Surrogate-model predictions

{"compound": "CaF2", "space_group": "Fm-3m", "system": "vacancy-mediated copper diffusion, fluorite-type, on Ca's site, paired with a vacancy of Ca, charge -2", "method": "ML-estimated r2SCAN", "activation energy for migration [eV]": 1.86}
{"compound": "Ge", "space_group": "Fd-3m", "system": "Cd migration by the vacancy mechanism, diamond-cubic, on Ge's site, paired with a vacancy of Ge, charge -1", "method": "surrogate r2SCAN", "migration energy [eV]": 1.17}
{"compound": "zinc-blende CdTe", "system": "Cd-site C with an adjacent Cd vacancy with charge -2", "method": "surrogate HSE06", "migration enthalpy [eV]": 2.26}
{"compound": "rutile GeO2", "system": "+3 state of Co(i)", "method": "ML-predicted r2SCAN", "diffusion barrier [eV]": 2.33}
{"compound": "InP", "system": "C_P with a neighbouring V_P with charge -2, zinc-blende", "method": "estimated r2SCAN", "migration enthalpy [eV]": 2.1}
{"compound": "ZnSe", "space_group": "F-43m", "system": "Br hopping via vacancies, zinc-blende, on Se's site, paired with a vacancy of Se, charge +3", "method": "surrogate r2SCAN", "activation energy for migration [eV]": 1.49}
{"compound": "AlAs", "space_group": "F-43m", "system": "Bi migration by the interstitial mechanism, zinc-blende, charge +1", "method": "ML-predicted HSE06", "energy barrier for diffusion (excluding formation) [eV]": 1.28}
{"compound": "rock-salt ZrN", "system": "substitutional Te on the N sublattice diffusing with a N vacancy", "method": "ML-r2SCAN", "rate-limiting migration barrier [eV]": 4.25}
{"compound": "In2O3", "space_group": "Ia-3", "system": "W on interstitial sites carrying total charge +3, bixbyite", "method": "surrogate r2SCAN", "migration enthalpy [eV]": 1.79}
{"compound": "bixbyite Sc2O3", "system": "Na on Sc moving with a neighbouring V_Sc in the -5 charge state", "method": "ML-estimated r2SCAN", "rate-limiting migration barrier [eV]": 2.34}
{"compound": "Al2O3", "system": "interstitial Cd in the 0 charge state, θ-phase", "method": "ML-r2SCAN", "migration energy [eV]": 0.56}
{"compound": "TiO2", "space_group": "P42/mnm", "system": "W migration by the interstitial mechanism, rutile, charge +2", "method": "ML-estimated r2SCAN", "migration barrier [eV]": 1.93}